Estimated by a model fitted to DFT

[surrogate HSE06] 4H-SiC in P63mc, Al_Si substitutional defect with one Te atom in place of a host C atom as its nearest neighbour: energy released by the reaction Al_Si(-1) + Te_C(+2) → Al_Si–Te_C(+1) = 1.36 eV
[estimated r2SCAN] wurtzite AlN, diffusing Si interstitials in the +2 charge state: migration barrier = 1.35 eV